Learned estimates of DFT results for known or invented materials:

## Sc2Co3Ge in P63/mmc, No. 194
ML-r²SCAN results
bare plasma frequency ω_pl: 2.51 eV

## Er5Au6Ga in C222
ML-r²SCAN results
bare plasma frequency ω_pl: 3.68 eV

## Pd5PtIn2 in Pbam, No. 55
ML-r2SCAN, from the Fermi surface results
mean plasma energy ħω_p: 4.37 eV

## HfZrAg in Fmmm, No. 69
ML-r²SCAN results
bare plasma frequency ω_pl: 3.41 eV

## LaCuZnAl2 in P4/nmm, No. 129
ML-r²SCAN results
bare plasma frequency ω_pl: 4.89 eV

## V6CoRh5 in Immm, No. 71
ML-r²SCAN results
bare plasma frequency ω_pl: 4.17 eV

## Mg3TaIr4 in Im-3m, No. 229
ML-r²SCAN results
bare plasma frequency ω_pl: 5.02 eV

## F5CrSb2 in I4/mcm
ML-r²SCAN results
bare plasma frequency ω_pl: 2.38 eV

## La3Zn2In2Si6Ru2 in C2/m
ML-r²SCAN results
bare plasma frequency ω_pl: 2.66 eV

## Ti2CoCu2Cd2 in I4/mmm
ML-r²SCAN results
bare plasma frequency ω_pl: 3.58 eV

## CaAu10Ga2 in Fmmm, No. 69
ML-r²SCAN results
bare plasma frequency ω_pl: 5.06 eV

## Y5GeSi2 in I4/mcm, No. 140
ML-r²SCAN results
bare plasma frequency ω_pl: 1.84 eV

## ordered Sr4.5Ca0.5Si3 in I4/m, No. 87
ML-r²SCAN results
bare plasma frequency ω_pl: 0.81 eV

## Ni9GeAs2 in P4/mmm
ML-r²SCAN results
bare plasma frequency ω_pl: 3.09 eV

## SiCo3In4 in I4/mmm
ML-r²SCAN results
bare plasma frequency ω_pl: 3.05 eV

## Nd3Se4 in I-43d
ML-r2SCAN+rVV10 results
bare plasma frequency ω_pl: 2.49 eV

## U2C2Br in C2/c
ML-r²SCAN results
bare plasma frequency ω_pl: 0.89 eV

## Zr3V2Ir5Ru in Cmcm, No. 63
ML-r²SCAN results
bare plasma frequency ω_pl: 2.94 eV

## YScAl7Ga7Fe3 in P63/mmc
ML-r²SCAN results
bare plasma frequency ω_pl: 2.26 eV

## TaNi2Te2S in P21/m, No. 11
ML-r2SCAN+rVV10 results
bare plasma frequency ω_pl: 1.87 eV

## YPdAu2 in Pmmn, No. 59
ML-r²SCAN results
bare plasma frequency ω_pl: 4.85 eV

## Mo2Fe3Ir in P63/mmc, No. 194
ML-r²SCAN results
bare plasma frequency ω_pl: 2.41 eV

## Mn2SnS4 in Fd-3m, No. 227
ML-r²SCAN results
bare plasma frequency ω_pl: 1.53 eV

## ZrNbRu2Si2 in Pm
ML-r²SCAN results
bare plasma frequency ω_pl: 3.08 eV